According to ML-r2SCAN, Cs3KOs2O8 (Imm2, no. 44) has an electronic permittivity of 2.9.
According to ML-r2SCAN, LaSc3O6 (P212121, no. 19) has an electronic permittivity of 4.5.
According to ML-r2SCAN, Hf2Ga on top of β-Ga2O3 (001) has an interface energy of -2.4 J/m².
According to ML-r2SCAN, the (150) surface of InGa2N3 (Cmc21) has a surface energy of 1.8 J/m2.
At the ML-r2SCAN level, Mg2Sn2As2Pd6Pt5 (Pm, no. 6) shows a plasma frequency of 3.7 eV.
At the ML-r²SCAN+rVV10 level, a hexagonal gallium nitride (10-10)/germanium dioxide (01-11) (P3221) stack (remark: this method failed a lab check) shows a work of separation of 1.9 J/m².
According to ML-RPBE, ScTe3Si4 (012) (Pm, no. 6) has an adsorption energy of H by RPBE of -0.5 eV.
According to ML-r²SCAN+U+rVV10, (VO)2(MoO4)2·B2O (001) (P-1, no. 2) has an ionization energy of 5.8 eV.
According to ML-r2SCAN, BaTi4Tl3Cd3N3O21 (P4/nbm, no. 125) has a predicted band gap of 2.6 eV.
According to ML-r2SCAN, Be3Ti2O7 (Cmc21) has a mean lattice thermal conductivity with one isotope of each element at 300 K by the Boltzmann equation in r2SCAN of 8 W/(m K).
At the ML-r2SCAN level, strontium monogermanide on top of boron phosphide (001) shows an interface energy of 0.3 J/m².
According to ML-r2SCAN, Ca2UO5 (dicalcium uranate) (C2, no. 5) (remark: without LO-TO splitting) has a highest zone-center phonon frequency of 713 cm-1.
At the ML-r2SCAN level, ordered In1.5Ga0.5Se3 (I41/amd, no. 141) shows a bulk modulus of 45 GPa.
At the ML-r²SCAN+rVV10 with HSE06 band edges level, the SnO2-terminated barium stannate (001) (cubic perovskite structure)/palladium (111) interface shows an electron barrier of 0.6 eV.
According to ML-r2SCAN, a neutral B vacancy in Ca3Ti3O6(BO3)2 (P-62m, no. 189) (B-rich) has a formation energy of 9.0 eV.
At the ML-r²SCAN with HSE06 band edges level, AuPb2 on top of aluminum arsenide (001) (remark: this method failed a lab check) shows an electron barrier of 1.1 eV.
At the ML-r2SCAN level, CaThB4O2 (0001) (R-3m, no. 166) shows a surface energy of 1.2 J/m2.
At the ML model of a dielectric-dependent hybrid + SOC level, a lanthanum indate/sodium antimonate heterostructure, (001) orientation, at the in-plane lattice constant of SrTiO3 (remark: this method failed a lab check) shows a hole barrier from the first layer into the second of 1.1 eV.
According to ML-r²SCAN with HSE06 band edges, dicobalt silicide on top of germanium (111) (remark: this method failed a lab check) has an electron barrier of 0.6 eV.
According to ML-r2SCAN, Ba2CoF7 (C2/c, no. 15) (remark: without LO-TO splitting) has a highest zone-center phonon frequency of 560 cm-1.
According to ML-r²SCAN and r²SCAN+rVV10, Ba3AlN3 (Cmce) has a static dielectric constant of 29.
At the ML-r2SCAN level, ZnGa3Pt2Rh2 (Cm, no. 8) shows a plasma frequency of 5.1 eV.
According to ML-r²SCAN+rVV10, a-Sb-Te-Se (48 at.% Te and 4 at.% Se, balance Sb) (remark: a learned potential made the glass) has a Young's modulus of 22 GPa.
According to an ML model of a dielectric-dependent hybrid + SOC, a potassium niobate/Sr0.5Ca0.5Hf0.25Sn0.75O3 heterostructure, (001) orientation, at the in-plane lattice constant of SrTiO3 (remark: this method failed a lab check) has a hole barrier from the first layer into the second of 0.6 eV.
According to an ML model of the study of adsorption in HSE06 (starting from r²SCAN's structures), LiRhS4 (10-1) (P21/c, no. 14) has an adsorption energy of N by HSE06 of 1.5 eV.
At the ML model of a learned potential level, amorphous aluminum silicon titanium oxide (Al0.54Si0.38Ti0.08O1.73) shows a density of 2.6 g/cm³.
According to ML-r²SCAN+rVV10, RbCdP (P63/mmc) has a formation energy of -0.4 eV/atom.
According to ML-r2SCAN, the (001) surface of BaMgAgGa2 (Imm2) has a surface energy of 0.8 J/m2.
According to ML-r²SCAN+rVV10 with HSE06 band edges, silicon (100) with a lanthanum oxyorthosilicate (100) overlayer has a valence offset (film less substrate) of -3.5 eV.
At the ML-r2SCAN level, Ca2MnH6 (Fm-3m, no. 225) (at 300 K) shows an isotopically pure lattice thermal conductivity of 15 W/(m K).
At the ML-r2SCAN level, ZnAl2SiN4 (010) (Pmn21, no. 31) shows a surface energy of 2.1 J/m2.
According to ML-r²SCAN+rVV10, amorphous Ag82Mg12Al6 oxide (remark: a learned potential made the glass) has a Young's modulus of 67 GPa.